None of the values below was calculated or measured; each is a machine-learned estimate of what the named method would yield. Some random noise has been added.

Evaluating the bulk-to-interface segregation energy for the Ag/Ge(110) heterointerface hosting a single Al interstitial (remark: an idealized interface) with surrogate r2SCAN gives -2.8 eV.
Checked the surrogate r2SCAN interface segregation energy (lowest-energy interface site minus semiconductor bulk site) for a single F interstitial in the interfacial region of amorphous Y2O3/SiGe(001) (remark: an idealized interface; a learned potential made the glass) and got -2.10 eV.
The value we adopt for the surrogate r2SCAN segregation energy (final minus initial energy as the dopant leaves the semiconductor interior for the best interface site) of a substitutional As atom at the junction of Zn (hcp) and Si(001) (remark: an idealized interface) is about -1.1 eV.
When one Mn atom in an interstitial position at the amorphous Ta0.7La0.3O2.2/Si(001) interface (remark: an idealized interface; a learned potential made the glass) is treated with surrogate r2SCAN, the interface segregation energy is about 0.0 eV.
